Properties predicted by machine learning for possibly hypothetical materials (not simulated directly).

ML-r2SCAN with hybrid band edges run on Zr0.8Sr0.2O1.1N0.47/indium antimonide interface (remark: a learned potential made the glass; this method failed a lab check) finished: conduction-edge offset (barrier for electrons) = 2.43 eV
ML-DFT-HSE06 run on La2ZrN3 (Immm) finished: predicted E_gap = 0.00 eV
ML-DFT-r2SCAN run on SrSc5In3 (P63/mcm) finished: ΔEf = -0.39 eV per atom
ML-r2SCAN+rVV10 run on orthorhombic CsS(011)/C15 LaIr2(100) (remark: this method failed a lab check) finished: interfacial work of separation = 1.59 J m-2
ML-DFT-r2SCAN run on monoclinic Mg4Ti28GaSb16Ir7 (C2/m, No. 12) finished: shear elastic modulus = 58 GPa
ML-r2SCAN+U+rVV10 run on monoclinic ZnPdScO4 (C2/c, No. 15), (100) face finished: IP = 5.40 eV
ML-r2SCAN+U run on monoclinic La2Mn3As3O14 (C2/m, No. 12) finished: mh = 7.9 mₑ
ML-DFT-r2SCAN run on Ca5Au3 on Si(111) finished: interfacial energy = 0.23 J m-2
ML-r2SCAN+rVV10 run on orthorhombic AuSn4(010)/rhombohedral barium hexafluorotitanate (11-20) (remark: this method failed a lab check) finished: interfacial work of separation = 0.22 J m-2
ML-DFT-r2SCAN run on alumina with a crystalline Mo3Pd metal gate (remark: a learned potential made the glass; this method failed a lab check) finished: gate electrode EWF = 4.36 eV
ML-DFT-r2SCAN run on trigonal BaBiPuO6 (P-31c, No. 163), neutral O vacancy defect (VO), O-rich regime finished: energy of formation = 2.34 eV
an ML model of the study of a defect (r2SCAN+rVV10, against HSE06's band edges) run on monoclinic Cu2HgSiTe2Se2 (C2, No. 5), interstitial P atom (P_i) (remark: further charges may be stable) finished: defect formation energy E_f (EF at midgap, most favorable chemical potentials) = 2.35 eV